Surrogate-model predictions

estimated r2SCAN+rVV10 predicts that Fm-3m CsF(110) on P3121 GeO2(10-11) has a work of separation of 0.44 J/m².
estimated r2SCAN+rVV10 predicts that hexagonal LaCu2 (10-11) on a cubic CoGa (110) substrate has a work of separation of 2.66 J/m².